Within ML-DFT-r2SCAN, NaTh2(AsO4)3 in P-1 is found to have a hole mass of 6.7 m_e. Within ML-r2SCAN+rVV10, C14H12CuN6O2S2 in P-1 is found to have a hole mass of 11.6 m_e. Sr2SnF8 in C2/m was studied in ML-DFT-r2SCAN, where its hole mass equals 8.6 m_e. Within ML-r2SCAN+rVV10, Na$_{4}$TaNb$_{2}$VTe$_{8}$ in Pmmn is found to have a hole mass of 1.08 m_e. Within ML-r2SCAN+U, PuZrF$_{7}$ in P2$_{1}$ is found to have a hole mass of 48 m_e. Zn$_{2}$FeReO$_{6}$ in P2$_{1}$/c was studied in ML-r2SCAN+U, where its hole mass equals 2.80 m_e. Fe(TeO$_{4}$)$_{2}$ in P1 was studied in ML-r2SCAN+U, where its hole mass equals 7.8 m_e. C7H9ClN4O2 in P-1 was studied in ML-r2SCAN+rVV10, where its hole mass equals 8.1 m_e. LiZnVF$_{6}$ in P2$_{1}$/c was studied in ML-r2SCAN+U, where its hole mass equals 26.6 m_e. Within ML-DFT-r2SCAN, Ga$_{3}$O$_{3}$(AsO$_{4}$) in R3m is found to have a hole mass of 4.5 m_e. Within ML-r2SCAN+rVV10, C$_{13}$H$_{11}$ISb$_{2}$ in P-1 is found to have a hole mass of 4.0 m_e. Within ML-r2SCAN+rVV10, KCaPS4 in P21/m is found to have a hole mass of 1.28 m_e. ZnNiPdF$_{6}$ in P-31c was studied in ML-r2SCAN+U, where its hole mass equals 6.2 m_e. Within ML-DFT-r2SCAN, LaSc(GaO$_{3}$)$_{2}$ in R-3 is found to have a hole mass of 2.16 m_e. Cs2TaCu3Cl5O5 in I4mm was studied in ML-r2SCAN+U+rVV10, where its hole mass equals 1.84 m_e. Si3B3O9N in P-6c2 was studied in ML-DFT-r2SCAN, where its hole mass equals 5.9 m_e. Ni$_{2}$MoO$_{6}$ in P-3 was studied in ML-r2SCAN+U, where its hole mass equals 5.1 m_e. Cs$_{3}$Zr$_{7}$BCl$_{20}$ in R-3c was studied in ML-r2SCAN+rVV10, where its hole mass equals 6.9 m_e. Rb3KTl2Cl6 in C2/m was studied in ML-r2SCAN+rVV10, where its hole mass equals 6.5 m_e. Rb2MoO2S2 in C2/c was studied in ML-r2SCAN+rVV10, where its hole mass equals 2.29 m_e. Within ML-DFT-r2SCAN, Cs$_{2}$Al$_{3}$Ag$_{4}$As$_{3}$F$_{30}$ in P-1 is found to have a hole mass of 39 m_e. LiTaOI$_{4}$ in C2 was studied in ML-r2SCAN+rVV10, where its hole mass equals 0.95 m_e. V5NiBP6W3O24 in Ima2 was studied in ML-r2SCAN+U, where its hole mass equals 23.6 m_e. Within ML-DFT-r2SCAN, TlBa$_{3}$SbO$_{6}$ in R-3c is found to have a hole mass of 1.76 m_e.